Estimates for ideal, clean interfaces

Nb3Pt(100) [Pm-3n] covered by Ni2Si(100) [Pnma]
functional: ML-r²SCAN+rVV10
work of separation: 4.7 J/m^2

R-3m RbErS2(10-11) on Fm-3m K2O(111)
functional: ML-r²SCAN+rVV10
work of separation: 0.5 J/m^2

R-3m CaCN2(01-12) on P42/mnm CoF2(101)
functional: ML-r²SCAN+rVV10
work of separation: 0.8 J/m^2

P63/mmc WS2(0001) on Fm-3m ZrO2(111)
functional: ML-r²SCAN+rVV10
work of separation: 0.3 J/m^2

ScB2(0001) [P6/mmm] covered by NbN(100) [Fm-3m]
functional: ML-r²SCAN+rVV10
work of separation: 3.8 J/m^2

Nb5Si3(100) [I4/mcm] covered by HfH2(112) [I4/mmm]
functional: ML-r²SCAN+rVV10
work of separation: 3.1 J/m^2

ZnCl2(100) [Pna21] covered by InAs(110) [F-43m]
functional: ML-r²SCAN+rVV10
work of separation: 0.7 J/m^2

Fm-3m Co2FeAl(110) on P4132 Nb3Al2C(110)
functional: ML-r²SCAN+rVV10
work of separation: 3.6 J/m^2

RbF(100) [Fm-3m] covered by BaNb2O6(001) [C2221]
functional: ML-r²SCAN+rVV10
work of separation: 1.2 J/m^2

Pd20Te7(01-12) [R-3] covered by Mn3Ga(001) [I4/mmm]
functional: ML-r²SCAN+rVV10
work of separation: 3.3 J/m^2

KErS2(0001) [R-3m] covered by CdS(10-10) [P63mc]
functional: ML-r²SCAN+rVV10
work of separation: 0.4 J/m^2

NaCl(100) [Fm-3m] covered by YMg(111) [Pm-3m]
functional: ML-r²SCAN+rVV10
remark: this method failed a lab check: work of separation
work of separation: 0.4 J/m^2